Predictions of a model fitted to DFT for known or invented materials.

With ML-HSE06, we obtain for FeAl3La4O12 (space group P212121) a predicted VBM–CBM gap of 3.87 eV.
Calculations on a film of crystalline NbTc on a-Al2O3, with 2 interfacial O atoms per nm² with ML-r²SCAN (remark: a learned potential made the glass; this method failed a lab check) yield a gate electrode EWF of 4.21 eV.
With an ML model of a dielectric-dependent hybrid + spin-orbit coupling, we obtain for Sr0.5Pb0.5Hf0.5Sn0.5O3/SrHf0.5Ti0.5O3, pseudomorphic on La0.5Y0.5AlO3(001) (remark: this method failed a lab check) a valence-band offset (Sr0.5Pb0.5Hf0.5Sn0.5O3 minus SrHf0.5Ti0.5O3) of 1.03 eV.
Calculations on AlAs/In0.25Al0.125Ga0.625As, pseudomorphic on GaAs(001) with ML-HSE06 + spin-orbit coupling (remark: this method failed a lab check) yield a valence-band offset (AlAs minus In0.25Al0.125Ga0.625As) of -0.61 eV.
With ML-r²SCAN, we obtain for a (1 0 0) slab of Ga4GeS4 (space group Pa-3) a valence band maximum below the vacuum level of 5.96 eV.
Calculations on amorphous Ge25S65Te10 with ML-r²SCAN with HSE06's shift (remark: a learned potential made the glass; this method failed a lab check) yield a predicted Tauc-plot optical bandgap of 1.89 eV.
Calculations on the Bi2Te3 monolayer/TiS2 interface with ML-r²SCAN+rVV10 yield a rigid work of separation of 0.26 J/m2.
With ML-r²SCAN+rVV10 with HSE06 band edges, we obtain for the BiOI monolayer/W(100) interface (remark: this method failed a lab check) an electron injection barrier of -0.70 eV.
With ML-r²SCAN, we obtain for ZrMnZnO4 (space group Imma) a shear modulus μ of 56 GPa.
Calculations on a (0 1 0) slab of Ga2Be3Cr3 (space group Cmcm) with ML-r²SCAN yield an electron work function of 4.63 eV.
Calculations on Ta2Ni on AlN(000-1) with ML-r²SCAN with HSE06 band edges (remark: this method failed a lab check) yield an electron injection barrier of 2.34 eV.
With ML-r²SCAN, we obtain for AlIrFeTi (space group F-43m) a static dielectric constant of 49.5.
With ML-r²SCAN+rVV10, we obtain for a (0 0 1) slab of AlNaS2 (space group P-4m2) an E_surf of 0.53 J/m2.
Calculations on melt-quenched amorphous Zr0.39Ge0.31Al0.3O1.56N0.19 with ML-r²SCAN with HSE06's shift (remark: a learned potential made the glass; this method failed a lab check) yield a predicted Tauc-plot optical bandgap of 4.38 eV.
Calculations on Nb3Ti3Al2Ba7AgO24 (space group R3m) with ML-r²SCAN+U yield a predicted VBM–CBM gap of 2.37 eV.
Calculations on Ni9Ge8Si8 (space group F-43m) with ML-r²SCAN yield a formation energy per atom of -0.25 eV per atom.
Calculations on a (10-11) slab of GaS (space group P63/mmc) with ML-r²SCAN+rVV10 yield a valence band maximum below the vacuum level of 5.97 eV.
Calculations on a neutral Y monovacancy (VY) in InZnY (space group P63/mmc) (Y-rich) with ML-r²SCAN yield a formation energy E_f of 2.80 eV.
Calculations on 4H-SiC covered by a-Hf0.6Pr0.4O1.8 with ML-r²SCAN with hybrid band edges (remark: a learned potential made the glass; this method failed a lab check; 4f levels left out) yield a conduction band offset (barrier for electrons) of 0.54 eV.
With ML-r²SCAN, we obtain for Tl-doped Cu at 400 K a ΔG_seg at grain boundaries of -0.77 eV.
With ML-r²SCAN with HSE06's shift, we obtain for melt-quenched amorphous PbO-BaO-Sc2O3 (39.3 mol% BaO and 19 mol% Sc2O3, balance PbO) (remark: a learned potential made the glass; this method failed a lab check) a predicted Tauc-plot optical bandgap of 2.93 eV.
Calculations on amorphous SiO2/HfO2 with an oxide layer of Be, at 10.9×10¹⁴ cations/cm² with ML-r²SCAN (remark: a learned potential made the glass; this method failed a lab check; the HfO2 is largely crystalline) yield a Vth change of 0.054 V.
Calculations on ZrCu8In3 (space group P3m1) with ML-r²SCAN (remark: without LO-TO splitting) yield a highest-frequency Γ mode without LO–TO splitting of 275 cm-1.
Calculations on Rh4Si3P (space group Pm) with ML-r²SCAN yield a plasma energy of 3.44 eV.
Calculations on InAuSe2 (space group P-4m2) with ML-r²SCAN yield a predicted VBM–CBM gap of 0.00 eV.
Calculations on a pair of Sb_Zr and Zr_Sb antisite defects in SnZr2Sb3 (space group P-4m2) (charge: 0) with ML-r²SCAN yield an E_f (close antisite pair) of 2.87 eV.
Calculations on the (101) surface of Mn4Rh3Pt (space group P4/mmm) with ML-r²SCAN yield an electron work function of 4.16 eV.
Calculations on Ba3CaGeN4 (space group P-1) with ML-r²SCAN yield a m_h* of 2.51 m0.
Calculations on C2/m CuAl(11-2) on P3221 SiO2(10-10) with ML-r²SCAN+rVV10 with HSE06 band edges (remark: this method failed a lab check) yield an electron injection barrier of 3.32 eV.
Calculations on melt-quenched amorphous Zr54Si46 with ML-r²SCAN (remark: a learned potential made the glass; the modulus is about 15% above a fully relaxed glass's) yield a tensile modulus of 143 GPa.
Calculations on PaRbOS2 (space group P21/m) (at 300 K) with ML-r²SCAN yield a monoisotopic lattice thermal conductivity of 1.37 W m⁻¹ K⁻¹.
Calculations on Li6CuF8 (space group I4/mmm) with ML-HSE06 yield a predicted VBM–CBM gap of 4.29 eV.